According to ML-HSE06, the (001) surface plane of triclinic K$_5$Ni$_6$O$_{12}$ (P1, triclinic) (from the bulk band edges) has an ionization energy of 4.23 eV. At the ML-GW (G0W0@r²SCAN) level, orthorhombic InAlSe$_2$ (Pnma, orthorhombic) shows an estimated band gap of 2.26 eV. According to ML-r²SCAN+rVV10, monolayer GaSe on a ZrTe$_2$ electrode has a unrelaxed work of separation of 0.24 J/m². At the ML-r²SCAN on a learned potential's paths level, $\mathrm{Nb_{i}}$ migration in cubic Ba$_2$ScNbO$_6$ (Fm$\bar{3}$m, cubic) (ion charge: 2, path: the easiest) shows a migration barrier of 1.60 eV.